## TaPt3 (No. 59)
ML-r2SCAN+rVV10 results
predicted E_gap: 0.00 eV

## Mg2NbN3 (No. 15), Si on the N site (Si_N)
ML-r2SCAN with HSE06 band edges results
remark: further charges may be stable
charge-state transition level (0/+1) referenced to the VBM: 1.32 eV

## Ca4Cd4TeSe6S (No. 2)
ML-DFT-r2SCAN results
effective mass of electrons: 0.228 m₀

## La3InS6 (No. 36)
ML-DFT-HSE06 results
optical permittivity ε_opt: 5.53

## TiRh2 (No. 62), neutral Ti monovacancy (V_Ti), Ti-rich limit
ML-DFT-r2SCAN results
E_f: 3.91 eV

## SbY4Te3 (No. 139)
ML-DFT-r2SCAN results
heat of formation: -1.52 eV/atom

## Nb4C2B(11-20) surface (No. 186)
an ML model of the study of adsorption in HSE06 (starting from r2SCAN's structures) results
HSE06 adsorption energy of N: -2.18 eV

## CsTlGeF6 (No. 149)
ML-DFT-r2SCAN results
optical permittivity ε_opt: 2.16

## Li12V2Co3Cl19F3 (No. 2)
ML-r2SCAN+U results
predicted E_gap: 1.80 eV

## InBrClF (No. 52)
ML-r2SCAN+rVV10 results
effective mass of electrons: 0.43 m₀

## Sr2AlSnP(100) surface (No. 11), from the bulk band edges
ML-r2SCAN+rVV10 results
ionization energy: 2.96 eV

## Bi2Ti4O11 (No. 15), F on the O site (F_O)
an ML model of the study of a defect (r2SCAN, against HSE06's band edges) results
remark: further charges may be stable
formation energy of the defect with the Fermi level at mid-gap, under growth conditions that favour it: -0.57 eV

## AlGaN2(10-10) covered by K
ML-r2SCAN with HSE06 band edges results
remark: this method failed a lab check
n-SBH: 1.63 eV

## Pt4Ge (No. 63)
ML-DFT-r2SCAN results
incompressibility: 223 GPa

## F-terminated diamond(111) covered by ZrCr2
ML-r2SCAN with HSE06 band edges results
remark: this method failed a lab check
n-SBH: 0.44 eV

## ZnO(000-1) covered by AuSb2
ML-DFT-r2SCAN results
interface energy E_int: 1.09 J m⁻²

## CoAlO3 (R32)
ML-DFT-HSE06 results
optical permittivity ε_opt: 4.84

## KTe2O6 (No. 12)
ML-DFT-r2SCAN results
heat of formation: -1.21 eV/atom

## B3 AlSb
ML-r2SCAN+rVV10 results
average LTC at 300 K excluding isotope scattering, from r2SCAN Boltzmann transport calculations: 61 W/mK

## AlPSe4 (No. 82)
ML-DFT-r2SCAN results
electronic dielectric permittivity ε_el (r2SCAN meta-GGA): 5.95

## Ca5Mg5Se6S4 (No. 186)
ML-DFT-HSE06 results
predicted E_gap: 3.18 eV

## CaCuCrS3(100) surface (No. 11), from the bulk band edges
ML-DFT-r2SCAN results
ionization energy: 4.07 eV

## AlGaAs2(110) covered by HfRh
ML-r2SCAN with HSE06 band edges results
remark: this method failed a lab check
n-SBH: 0.79 eV

## cubic RbF(100) on top of TiO2(110) [P42/mnm]
ML-r2SCAN+rVV10 with HSE06 band edges results
barrier height for holes going from RbF to TiO2: -0.78 eV

## Pt3Pb on GaSb(001)
ML-r2SCAN with HSE06 band edges results
remark: this method failed a lab check
n-SBH: 0.43 eV

## In0.0625Al0.625Ga0.3125As0.875Sb0.125/Hg0.25Mg0.75S heterojunction, strained to In0.875Al0.125As (001)
ML-HSE06 with spin–orbit coupling results
remark: this method failed a lab check
barrier height for holes going from In0.0625Al0.625Ga0.3125As0.875Sb0.125 to Hg0.25Mg0.75S: 1.51 eV

## a-V0.8Hf0.2O2.06N0.23 on a GaN substrate
ML-r2SCAN with hybrid band edges results
remark: a learned potential made the glass; this method failed a lab check
barrier height for electrons going from GaN to V0.8Hf0.2O2.06N0.23: 0.67 eV

## orthorhombic Pt3Ge2(100) deposited on tetragonal MgF2(110)
ML-r2SCAN+rVV10 results
remark: this method failed a lab check
ideal work of separation: 0.49 J m⁻²

## Al0.125Ga0.875As0.4375P0.5625/Cd0.625Mg0.375S on Si(110)
ML-HSE06 with spin–orbit coupling results
remark: this method failed a lab check
barrier height for electrons going from Al0.125Ga0.875As0.4375P0.5625 to Cd0.625Mg0.375S: -0.54 eV

## As(01-12) contact to monolayer MoS2
ML-r2SCAN+rVV10 results
unrelaxed work of adhesion: 0.38 J m⁻²

## SrPt3In3 (No. 59)
ML-DFT-r2SCAN results
plasma energy: 4.46 eV

## CrPt2Ir5 (No. 25)
ML-DFT-r2SCAN results
shear modulus G: 158 GPa